Surrogate-model predictions

Within surrogate HSE06, an Al vacancy beside a C atom occupying an O site in α-Al2O3 is found to have an energy lowering upon pairing, C_O(-1) + v_Al(-3) → C_O–v_Al(-4) of -1.29 eV.